Learned estimates of DFT results for real and hypothetical materials (not simulated directly).

Calculations on amorphous SiO₂/HfO₂ with a mixed-oxide dipole layer (50% Ba, 50% Tl) with ML-r2SCAN (remark: a learned potential made the glass; this method failed a lab check; the HfO2 is largely crystalline) yield a threshold voltage shift of -1.284 V. With ML-HSE06, we obtain for Sr₃La₂P₂O₁₁ (P2₁/m, #11) an E_form of -3.16 eV per atom. Calculations on Ca₂GaF₇ (Pnma, #62) with ML-HSE06 yield an ε_inf of 2.06. Calculations on the (001) face of Ta₂Rh (Cmcm, #63) with ML-r2SCAN yield an electron work function of 4.51 eV. Calculations on a Eu substitutional on La (Eu_La) in LaZnPO (P4/nmm, #129) with ML-r2SCAN with HSE06 band edges (remark: further charges may be stable) yield a (−/0) defect level above the top of the valence band of 0.68 eV. Calculations on Te-P glass (4 at.% P, balance Te) with ML-r2SCAN+rVV10 (remark: a learned potential made the glass) yield a density of 5.67 g/cm3. Calculations on Sm₃TaTi₅In₁₇Co₃ (P4mm, #99) with ML-r2SCAN yield a ħω_p of 2.35 eV. Calculations on Ge hopping between interstitial positions in KCo₂Ge₂ (I4/mmm, #139) (path: the easiest) with ML-r2SCAN on a learned potential's paths yield a migration energy of 0.77 eV. Calculations on amorphous S52Ga24Sn24 oxide with ML-r2SCAN (remark: a learned potential made the glass) yield a static k value of 7.7. Calculations on C₃H₉AlO₉ (R3, #146) with ML-r2SCAN yield a valence-band hole effective mass of 11.2 m₀. Calculations on Si-Te-Sb glass (32 at.% Te and 29 at.% Sb, balance Si) with ML-r2SCAN+rVV10 (remark: a learned potential made the glass) yield a density of 4.78 g/cm3. With an ML model of a dielectric-dependent hybrid + SOC, we obtain for the interface of SrTiO₃ with Ca₀.₅Pb₀.₅Sn₀.₅Ti₀.₅O₃, strained to KTa₀.₅Sb₀.₅O₃ (001) (remark: this method failed a lab check) a conduction band offset E_c(Ca₀.₅Pb₀.₅Sn₀.₅Ti₀.₅O₃) − E_c(SrTiO₃) of 0.84 eV. With ML-HSE06, we obtain for the (100) face of C₆H₉N₇O₃ (P-1, #2) (from the bulk band edges) a VBM depth below vacuum of 6.65 eV. With ML-r2SCAN+rVV10, we obtain for the SnO monolayer/VSe₂ interface a W_ad (unrelaxed) of 0.24 J/m2. With ML-HSE06, we obtain for WCr₂Si₆ (C222, #21) a predicted band gap of 0.88 eV. Calculations on a neutral O vacancy (V_O) in Ga₂AlO₄ (C2/m, #12) (O-rich) with ML-r2SCAN yield a formation energy E_f of 4.65 eV. Calculations on the (001) face of Y₅In₂O₂ (Imma, #74) with ML-r2SCAN yield a surface energy γ of 0.94 J/m2. With ML-r2SCAN+rVV10 with HSE06 band edges, we obtain for the MoSSe monolayer (Se side down)/Sb(01-12) interface (remark: this method failed a lab check) a Schottky barrier height for electrons of 0.71 eV. Calculations on amorphous Ti41Sc24Y23Mg12 oxide with ML-HSE06 (remark: a learned potential made the glass) yield a predicted band gap including tail states of 4.42 eV. With ML-TASK, we obtain for AlZn7InTe2O14 (Pa-3) a predicted band gap of 2.80 eV. With ML-r2SCAN, we obtain for CeScO2(O2) (Cm) (temperature: 300) a mean κ_lat at room temperature with no phonon–isotope scattering (r2SCAN phonon BTE) of 7.3 W/(m K). With ML-r2SCAN+U+rVV10, we obtain for FePdF6 (C2/c) a predicted band gap of 0.67 eV. Calculations on the amorphous HfSiO₄–BeHf interface with ML-r2SCAN (remark: a learned potential made the glass; this method failed a lab check) yield a Φ_m,eff of 3.88 eV. Calculations on a Si substitutional on Ga (Si_Ga) in chalcopyrite InGaAs₂ with ML-DD-RSH-CAM (remark: further charges may be stable) yield a (0/+) defect level above the top of the valence band of 0.95 eV. Calculations on amorphous Zn53Al47 oxide with ML-r2SCAN+rVV10 (remark: a learned potential made the glass) yield an energy of formation from the elements of -2.42 eV per atom. Calculations on amorphous PScO₄ on Si with ML-r2SCAN with hybrid band edges (remark: a learned potential made the glass; this method failed a lab check) yield an electron injection barrier of 2.69 eV. With ML-r2SCAN, we obtain for the (010) face of LiSi₃N₄ (Cmc2₁, #36) a VBM depth below vacuum of 5.22 eV. With ML-r2SCAN+rVV10, we obtain for I-42d CuInS2(101) on Cmcm SnSe(010) (remark: this method failed a lab check) a work per unit area to separate the interface into two free surfaces of 0.44 J/m2. With ML-r2SCAN, we obtain for SrSn(PO4)2 (P-3) a m_e* of 0.66 m₀. Calculations on amorphous Sc33Al31Si28Y8 oxide with ML-r2SCAN (remark: a learned potential made the glass) yield a form. energy of -3.30 eV per atom. Calculations on amorphous Al55Si36Zr9 oxynitride with 50% N with ML-r2SCAN+rVV10 (remark: a learned potential made the glass) yield a Young's modulus E of 180 GPa. With ML-r2SCAN, we obtain for a Sc₃Si₅/6H-SiC(0001) Schottky junction an interfacial energy γ of 1.34 J/m2.